Estimated by a model fitted to DFT

| formula | functional | remark | work of separation [J/m²] |
|---|---|---|---|
| Pt(111) bonded to ruthenium diboride-type RuB$_{2}$(210) | ML-estimated r2SCAN+rVV10 | this method has passed no lab check, and failed one on pairs that react | 4.07 |
| Pt(100) [Fm$\bar{3}$m] with a Zr$_{3}$Ge(100) [P4$_{2}$/n] overlayer | ML-estimated r2SCAN+rVV10 | - | 5.62 |
| I4/mcm TiSb2(112) on P63mc InN(11-20) | ML-estimated r2SCAN+rVV10 | this method failed a lab check: work of separation | 1.85 |
| ZnS(0001)B [P6$_{3}$mc] with a CoSi$_{2}$(111) [Fm$\bar{3}$m] overlayer | ML-estimated r2SCAN+rVV10 | this method failed a lab check: work of separation | 0.96 |
| LaNi$_{2}$(100) [Fd$\bar{3}$m] with a Ta$_{2}$C(0001) [P$\bar{3}$m1] overlayer | ML-estimated r2SCAN+rVV10 | - | 3.85 |
| YGe$_{3}$(010) [Cmcm] with a Zr$_{3}$Al$_{3}$C$_{5}$(0001) [P6$_{3}$/mmc] overlayer | ML-estimated r2SCAN+rVV10 | - | 2.76 |
| BaMg$_{2}$Sb$_{2}$(10$\bar{1}$1) [P$\bar{3}$m1] with a Nb(100) [Im$\bar{3}$m] overlayer | ML-estimated r2SCAN+rVV10 | this method failed a lab check: work of separation | 1.51 |
| BaZnF$_{4}$(010) [Cmc2$_{1}$] with an Al(110) [Fm$\bar{3}$m] overlayer | ML-estimated r2SCAN+rVV10 | this method failed a lab check: work of separation | 0.38 |
| Fd-3m MgCu2(110) on Fm-3m LaS(100) | ML-estimated r2SCAN+rVV10 | - | 1.72 |
| LuS(100) [Fm$\bar{3}$m] with a NbRh$_{3}$(100) [Pm$\bar{3}$m] overlayer | ML-estimated r2SCAN+rVV10 | - | 3.27 |
| P4/nmm BiOF(001) on P-3m1 ZrS2(0001) | ML-estimated r2SCAN+rVV10 | - | 0.29 |
| CuI(111)B [F$\bar{4}$3m] with a LiGa(111) [Fd$\bar{3}$m] overlayer | ML-estimated r2SCAN+rVV10 | this method failed a lab check: work of separation | 0.79 |
| P63/mcm Ti5Si3(10-10) on Pbca HfO2(010) | ML-estimated r2SCAN+rVV10 | this method failed a lab check: work of separation | 2.69 |
| Cu(111) bonded to Ca-ended orthorhombic perovskite-type CaTiO$_{3}$(010) | ML-estimated r2SCAN+rVV10 | this method failed a lab check: a work of adhesion's change between two substrates | 0.89 |
| Sr(111) bonded to MnP-type NiGe(011) | ML-estimated r2SCAN+rVV10 | this method has passed no lab check, and failed one on pairs that react | 2.04 |
| P63/mmc Zr2InN(10-10) on Pm-3m CsPbF3(100) | ML-estimated r2SCAN+rVV10 | this method failed a lab check: work of separation | 0.57 |
| V(110) bonded to rutile-type OsO$_{2}$(110) | ML-estimated r2SCAN+rVV10 | this method has passed no lab check, and failed one on pairs that react | 5.2 |
| Nb(110) on Cu2O(111) (cuprite structure) | ML-estimated r2SCAN+rVV10 | this method failed a lab check: a work of adhesion's change between two substrates | 3.17 |
| NaCl(100) [Fm$\bar{3}$m] with an YbIn(110) [Pm$\bar{3}$m] overlayer | ML-estimated r2SCAN+rVV10 | this method failed a lab check: work of separation | 0.36 |
| Pnnm PtGe2(010) on C2/m As2Te3(100) | ML-estimated r2SCAN+rVV10 | this method failed a lab check: work of separation | 0.51 |
| Nb(110) [Im$\bar{3}$m] with a Ti$_{8}$C$_{5}$(01$\bar{1}$5) [R$\bar{3}$m] overlayer | ML-estimated r2SCAN+rVV10 | - | 3.75 |
| BaPd(010) [Cmcm] with a CuSe$_{2}$(101) [Pnnm] overlayer | ML-estimated r2SCAN+rVV10 | - | 2.61 |
| Ni(100) [Fm$\bar{3}$m] with a NbIr$_{3}$(111) [Pm$\bar{3}$m] overlayer | ML-estimated r2SCAN+rVV10 | - | 4.84 |
| P63/mmc Zn(0001) on P3121 GeO2(10-10) | ML-estimated r2SCAN+rVV10 | this method failed a lab check: work of separation | 1.79 |